Properties predicted by machine learning.

Within ML-r2SCAN with HSE06 band edges, the point defect C<sub>N</sub> in N<sub>8</sub>SSe<sub>3</sub>Zr<sub>8</sub> (P6<sub>3</sub>/mmc, #194) (growth conditions giving the lowest defect formation energy) (remark: further charges may be stable) is found to have a formation energy at the VBM for charge state +2 of 1.48 eV.
Within ML-r2SCAN with HSE06 band edges, the point defect N<sub>O</sub> in O<sub>3</sub>Sc<sub>2</sub> (C2/m, #12) (growth conditions giving the lowest defect formation energy) (remark: further charges may be stable) is found to have a formation energy at the VBM for charge state +2 of -0.62 eV.